Au6 La1 Y2 [Immm], (1 1 0) surface by ML-r²SCAN+rVV10 -> work function φ 3.76 eV
Au2 Pd6 Si1 [Amm2], (1 0 1) surface by ML-r2SCAN -> work function φ 4.98 eV
Ag4 Gd1 Ru4 Sb2 [I-42m], (0 0 1) surface by ML-r2SCAN -> work function φ 3.94 eV
Pd8 Se1 Si2 [C2/m], (6 0 1) surface by ML-r²SCAN+rVV10 -> work function φ 4.90 eV